Surrogate-model predictions

monoclinic HfO2, complex of a vacancy on the oxygen site and interstitial copper by surrogate HSE06 => binding energy at E_F = mid-gap 0.26 eV